Calculated results with some random noise added

Within approximate HSE06, C on Ga's site next to a vacancy of Ga in wurtzite GaN (P63mc) is found to have a transition level ε(1+/2+) measured down from the CBM of 2.34 eV. A Zn atom occupying a Cu lattice site (ZnCu) in cuprite Cu₂O was studied in approximate HSE06, where its transition level ε(1-/0) measured down from the CBM equals -0.21 eV.